compound, space group, functional, refractive index at 589 nm (along c)
monoclinic Na₂SrTiO₄, No. 7, ML-r2SCAN shifted to the HSE06 gap, 1.75
orthorhombic magnesium gallium sulfide (MgGa₂S₄), No. 66, ML-r2SCAN shifted to the HSE06 gap+SOC, 2.40
CsRbFe2Br8, R-3, ML-r2SCAN+rVV10 shifted to the HSE06 gap, 1.95
Li4Sr4Sb3As, Pmc21, ML-r2SCAN shifted to the HSE06 gap, 3.52
tetragonal LuSbO₄, No. 88, ML-r2SCAN shifted to the HSE06 gap, 1.99
HoSc3C2S2, P3m1, ML-r2SCAN shifted to the HSE06 gap, 3.65
rhombohedral Cs₂LiY₃F₁₂, No. 166, ML-r2SCAN shifted to the HSE06 gap, 1.49
trigonal CuNiAlF₆, No. 163, ML-r2SCAN+U shifted to the HSE06 gap, 1.55
orthorhombic Mg₂Mn₃O₈, No. 31, ML-r2SCAN+U shifted to the HSE06 gap, 2.26
orthorhombic Ba₄AlON₃, No. 61, ML-r2SCAN shifted to the HSE06 gap, 2.61
hexagonal Ca₂TeS, No. 194, ML-r2SCAN+rVV10 shifted to the HSE06 gap, 2.47
Na2LiWCl6, R3, ML-r2SCAN+rVV10 shifted to the HSE06 gap, 1.85
tetragonal CsBaNpO₄, No. 107, ML-r2SCAN shifted to the HSE06 gap, 1.99
trigonal Zr₃Cr₂TeMoS₂O₂₄, No. 156, ML-r2SCAN+rVV10 shifted to the HSE06 gap, 1.95
trigonal KTlMo₂O₈, No. 164, ML-r2SCAN shifted to the HSE06 gap, 1.89
Zn3As2O8, Cmce, ML-r2SCAN shifted to the HSE06 gap, 1.88
tetragonal K₂HgCl₂F₂, No. 107, ML-r2SCAN+rVV10 shifted to the HSE06 gap, 1.73
rhombohedral CuVSe₂, No. 166, ML-r2SCAN shifted to the HSE06 gap, 3.23
tetragonal Ag₂Li₂TeSe, No. 99, ML-r2SCAN+rVV10 shifted to the HSE06 gap, 2.93
orthorhombic KH₆C₃O₂, No. 20, ML-r2SCAN+rVV10 shifted to the HSE06 gap, 1.55
orthorhombic FeScO₃, No. 74, ML-r2SCAN shifted to the HSE06 gap, 2.24
tetragonal Cs₂TlTiOF₅, No. 107, ML-r2SCAN shifted to the HSE06 gap, 1.76
orthorhombic MgFeF₄, No. 30, ML-r2SCAN+U shifted to the HSE06 gap, 1.48
orthorhombic SrYSiGe₃N₇, No. 22, ML-r2SCAN shifted to the HSE06 gap, 2.22